Surrogate-model predictions

Crystal  Symmetry  System  Method  Migration barrier [eV]
SiC (silicon carbide)  P6₃mc  Coᵢ migration, 4H, net charge 0  surrogate r2SCAN  1.44
ZrO₂ (zirconium dioxide)  P2₁/c  Crᵢ migration, monoclinic, singly positive  surrogate HSE06  2.69